Se-Te-As glass (28 at.% Te and 19 at.% As, balance Se) / ML-r²SCAN+rVV10 (remark: a learned potential made the glass) / formation energy per atom (E_form): 0.05 eV per atom
amorphous Si57B35C8 at 2.315 g/cm³ / ML-r²SCAN+rVV10 (remark: a learned potential made the glass) / formation energy per atom (E_form): 0.33 eV per atom
tantalum aluminum tungsten oxide glass (Ta0.56Al0.4W0.04O2.12) / ML-r²SCAN+rVV10 (remark: a learned potential made the glass) / formation energy per atom (E_form): -3.04 eV per atom
Se-P-Ge-Sb glass (8 at.% P, 7 at.% Ge and 5 at.% Sb, balance Se) / ML-r²SCAN+rVV10 (remark: a learned potential made the glass) / formation energy per atom (E_form): -0.02 eV per atom